Ga0.8125In0.1875As–In0.125Ga0.875As0.875P0.125 heterointerface on a (001) GaAs substrate by ML-HSE06 + SOC (remark: this method failed a lab check) -> valence band discontinuity ΔEv (positive if higher in In0.1875Ga0.8125As) 0.09 eV
In0.1875Al0.1875Ga0.625Sb/GaSb on InP(001) by ML-HSE06 + SOC (remark: this method failed a lab check) -> valence band discontinuity ΔEv (positive if higher in In0.1875Al0.1875Ga0.625Sb) -0.01 eV
Al0.6875Ga0.3125Sb/InAs on GaAs(110) by ML-HSE06 + SOC (remark: this method failed a lab check) -> valence band discontinuity ΔEv (positive if higher in Al0.6875Ga0.3125Sb) 0.48 eV
In0.25Al0.1875Ga0.5625N–Ga0.5Al0.5N heterointerface on a (10−10) Al0.1875Ga0.8125N substrate by ML-HSE06 + SOC (remark: this method failed a lab check) -> valence band discontinuity ΔEv (positive if higher in In0.25Al0.1875Ga0.5625N) 0.46 eV
Al0.875In0.125As–Ga0.25In0.75As heterointerface on a (001) GaAs substrate by ML-HSE06 + SOC (remark: this method failed a lab check) -> valence band discontinuity ΔEv (positive if higher in In0.125Al0.875As) -0.67 eV
In0.1875Al0.125Ga0.6875As0.4375P0.5625–GaP0.1875As0.8125 heterointerface on a (001) GaAs substrate by ML-HSE06 + SOC (remark: this method failed a lab check) -> valence band discontinuity ΔEv (positive if higher in In0.1875Al0.125Ga0.6875As0.4375P0.5625) -0.23 eV
Si0.9375Ge0.03125Sn0.03125–Ge0.125Si0.875 heterointerface on a (001) Si substrate by ML-HSE06 + SOC (remark: this method failed a lab check) -> valence band discontinuity ΔEv (positive if higher in Si0.9375Ge0.03125Sn0.03125) 0.04 eV
Ga0.5625In0.4375As–CdSe heterointerface on a (001) Si0.5Ge0.5 substrate by ML-HSE06 + SOC (remark: this method failed a lab check) -> valence band discontinuity ΔEv (positive if higher in In0.4375Ga0.5625As) 0.74 eV
In0.5625Ga0.4375As0.875Sb0.125–InAs heterointerface on a (001) In0.375Al0.625As substrate by ML-HSE06 + SOC (remark: this method failed a lab check) -> valence band discontinuity ΔEv (positive if higher in In0.5625Ga0.4375As0.875Sb0.125) 0.06 eV
GaSb0.9375As0.0625–InP heterointerface on a (001) GaAs substrate by ML-HSE06 + SOC (remark: this method failed a lab check) -> valence band discontinuity ΔEv (positive if higher in GaAs0.0625Sb0.9375) 1.35 eV
In0.0625Al0.875Ga0.0625N–GaN heterointerface on a (10−10) GaN substrate by ML-HSE06 + SOC (remark: this method failed a lab check) -> valence band discontinuity ΔEv (positive if higher in In0.0625Al0.875Ga0.0625N) -0.49 eV
ZnSe0.25S0.75–Mg0.5Cd0.5S heterointerface on a (001) ZnTe substrate by ML-HSE06 + SOC (remark: this method failed a lab check) -> valence band discontinuity ΔEv (positive if higher in ZnS0.75Se0.25) 0.82 eV
AlP0.75As0.25–ZnTe0.3125Se0.6875 heterointerface on a (001) Si0.75Ge0.25 substrate by ML-HSE06 + SOC (remark: this method failed a lab check) -> valence band discontinuity ΔEv (positive if higher in AlAs0.25P0.75) -0.58 eV
Ga0.875In0.125Sb–Ga0.6875In0.3125Sb heterointerface on a (001) GaAs substrate by ML-HSE06 + SOC (remark: this method failed a lab check) -> valence band discontinuity ΔEv (positive if higher in In0.125Ga0.875Sb) -0.05 eV
CdS–Ga0.5In0.5As heterointerface on a (001) InP substrate by ML-HSE06 + SOC (remark: this method failed a lab check) -> valence band discontinuity ΔEv (positive if higher in CdS) -1.37 eV
In0.25Al0.125Ga0.625N–Ga0.75Al0.25N heterointerface on a (0001) AlN substrate by ML-HSE06 + SOC (remark: this method failed a lab check) -> valence band discontinuity ΔEv (positive if higher in In0.25Al0.125Ga0.625N) 0.46 eV